Estimated by a model fitted to DFT

{"compound": "θ-Al2O3", "system": "one Zn atom in place of a host Al atom and Ni at an interstitial site side by side", "method": "estimated HSE06", "remark": "shallow levels aren't counted", "E(+1/0) − E_VBM [eV]": 2.85}
{"compound": "zinc-blende AlAs", "system": "K_i defect and the H_i defect side by side", "method": "ML-predicted HSE06", "remark": "shallow levels aren't counted", "(+2/0) level measured from the valence band maximum [eV]": 0.59}
{"compound": "wurtzite GaN", "system": "Te on N's site next to Zn on Ga's site", "method": "surrogate HSE06", "remark": "shallow levels aren't counted", "transition level above valence band (+2/+1) [eV]": 0.32}
{"compound": "baddeleyite (ZrO2)", "system": "titanium atom occupying a zirconium site beside tantalum replacing a zirconium atom", "method": "estimated HSE06", "remark": "shallow levels aren't counted", "transition level above valence band (0/-1) [eV]": 4.75}